Calculated results with some random noise added

The O-Re pair (O$_{\mathrm{S}}$–Re$_{\mathrm{Mo}}$) in molybdenite (MoS$_{2}$) (space group P6$_{3}$/mmc, hexagonal) was studied in approximate hybrid DFT (HSE06) (remark: the donor level of Re_Mo is probably too deep), where its binding energy of the complex (neutral pair from neutral constituents, positive means attraction) equals 0.12 eV.
The Si-Zn pair (Si$_{\mathrm{Al}}$–Zn$_{\mathrm{Al}}$) in corundum (Al$_{2}$O$_{3}$) was studied in approximate hybrid DFT (HSE06), where its binding energy of the complex (Si$_{\mathrm{Al}}^{1+}$ + Zn$_{\mathrm{Al}}^{1-}$ -> (Si$_{\mathrm{Al}}$–Zn$_{\mathrm{Al}}$)$^{0}$, positive means attraction) equals 0.58 eV.